Machine-learning estimates, not calculations

tetragonal K2UO4(001) with an orthorhombic PbBr2(100) overlayer; surrogate r2SCAN+rVV10; work per unit area to separate the interface into two free surfaces: 0.26 J/m^2
P-6m2 TaN(11-20) on F-43m BeTe(111)A; surrogate r2SCAN+rVV10 (remark: this method failed a lab check: work of separation); work per unit area to separate the interface into two free surfaces: 1.79 J/m^2
tetragonal ZnSiAs2(110) with a tetragonal AlGaAs2(112) [zincblende (110)] overlayer; surrogate r2SCAN+rVV10; work per unit area to separate the interface into two free surfaces: 1.82 J/m^2
cubic GaP(110) with a tetragonal YSi2(103) overlayer; surrogate r2SCAN+rVV10 (remark: this method failed a lab check: work of separation); work per unit area to separate the interface into two free surfaces: 0.98 J/m^2
P4/mbm Hf3Si2(100) on P63/mmc V2AlC(0001); surrogate r2SCAN+rVV10; work per unit area to separate the interface into two free surfaces: 4.09 J/m^2
hexagonal Ru7B3(0001) with a trigonal Ni2In3(0001) overlayer; surrogate r2SCAN+rVV10; work per unit area to separate the interface into two free surfaces: 3.36 J/m^2
hexagonal YGa2(11-20) with a bcc Ta(110) overlayer; surrogate r2SCAN+rVV10; work per unit area to separate the interface into two free surfaces: 3.42 J/m^2
cubic NaBr(110) with a hexagonal BaAgP(10-10) overlayer; surrogate r2SCAN+rVV10; work per unit area to separate the interface into two free surfaces: 0.38 J/m^2
P4/mbm Mo3B2(100) on P6/mmm ScB2(10-11); surrogate r2SCAN+rVV10; work per unit area to separate the interface into two free surfaces: 3.98 J/m^2
orthorhombic K2S3(110) with a hexagonal Ti5Si3(0001) overlayer; surrogate r2SCAN+rVV10 (remark: this method failed a lab check: work of separation); work per unit area to separate the interface into two free surfaces: 3 J/m^2
cubic GaAs(110) with a cubic Si(100) overlayer; surrogate r2SCAN+rVV10; work per unit area to separate the interface into two free surfaces: 1.79 J/m^2
P-3m1 SrZn2P2(0001) on R-3 CrI3(0001); surrogate r2SCAN+rVV10; work per unit area to separate the interface into two free surfaces: 0.43 J/m^2
fcc Rh(111) with a tetragonal VNi3(001) overlayer; surrogate r2SCAN+rVV10; work per unit area to separate the interface into two free surfaces: 5.75 J/m^2
tetragonal YB4(110) with a hexagonal Nb3S4(11-20) overlayer; surrogate r2SCAN+rVV10; work per unit area to separate the interface into two free surfaces: 1.54 J/m^2
I41md NbP(001) on Pmn21 Cu2HgSiSe4(010); surrogate r2SCAN+rVV10 (remark: this method failed a lab check: work of separation); work per unit area to separate the interface into two free surfaces: 2.32 J/m^2
monoclinic ScTaO4(110) with a hexagonal Ti(0001) overlayer; surrogate r2SCAN+rVV10 (remark: this method failed a lab check: work of separation); work per unit area to separate the interface into two free surfaces: 2.42 J/m^2
cubic C(111) with a cubic Mo3Si(111) overlayer; surrogate r2SCAN+rVV10 (remark: this method failed a lab check: work of separation); work per unit area to separate the interface into two free surfaces: 6.06 J/m^2
R-3c TeO3(01-12) on Pnnm OsP2(010); surrogate r2SCAN+rVV10; work per unit area to separate the interface into two free surfaces: 2.56 J/m^2
cubic NbRuSb(110) with a monoclinic Cu2GeSe3(010) overlayer; surrogate r2SCAN+rVV10; work per unit area to separate the interface into two free surfaces: 1.79 J/m^2
orthorhombic IrSi(101) with a hexagonal Mg(0001) overlayer; surrogate r2SCAN+rVV10; work per unit area to separate the interface into two free surfaces: 2.45 J/m^2
1T-PtTe2(0001) with a fcc Pd(111) overlayer; surrogate r2SCAN+rVV10; work per unit area to separate the interface into two free surfaces: 2.02 J/m^2
monoclinic CoGe(110) with a CsCl-type SmRh(100) overlayer; surrogate r2SCAN+rVV10; work per unit area to separate the interface into two free surfaces: 3.82 J/m^2
hexagonal Zr(0001) with a hexagonal TaSi2(0001) overlayer; surrogate r2SCAN+rVV10; work per unit area to separate the interface into two free surfaces: 4.33 J/m^2
Mg(0001) on ScN(001); surrogate r2SCAN+rVV10 (remark: this method failed its lab check); reversible work per unit area to separate the interface into two free surfaces: 0.97 J/m^2